# Properties predicted by machine learning for possibly hypothetical materials

ML-HSE06 + SOC run on Ge0.25Si0.75/Ge0.1875Si0.8125 interface grown on Si0.25Ge0.75(001) (remark: this method failed a lab check) finished: ΔE_v (Si0.75Ge0.25 relative to Si0.8125Ge0.1875) = 0.03 eV
an ML model of a dielectric-dependent hybrid + SOC run on LaInO3/NaNb0.5Ta0.5O3 interface grown on BaZrO3(001) (remark: this method failed a lab check) finished: ΔE_v (LaInO3 relative to NaTa0.5Nb0.5O3) = -0.16 eV
ML-DFT (r2SCAN) run on amorphous Ta48P32Ti20 (remark: a learned potential made the glass) finished: material density = 11.00 g/cm^3
ML-DFT (r2SCAN) run on AgGe4Rh2Au(0001) surface (space group R-3m, rhombohedral) finished: work function φ = 4.34 eV